| crystal | symmetry | case | functional | result |
|---|---|---|---|---|
| amorphous Si56Mg44 oxynitride with 36% N | - | - | an ML model of a learned potential | density 2.78 g/cm³ |
| Zn2GeO4(0 0 1) | I41/amd, No. 141 | from the bulk band edges | ML-r2SCAN meta-GGA | ionization potential 7.16 eV |
| Y2Zn2Mo6Ru2C5 | I-43m, No. 217 | - | ML-r2SCAN meta-GGA | shear modulus 97 GPa |
| Sc2PdAuAl4 | Amm2 | - | ML-r2SCAN meta-GGA | plasma frequency 3.38 eV |